Surrogate-model predictions

Formula, Case, Functional, Binding energy with the Fermi level at the conduction band's bottom [eV]
monoclinic ZrO2, Na on Zr's site next to P on O's site, ML-HSE06, -0.47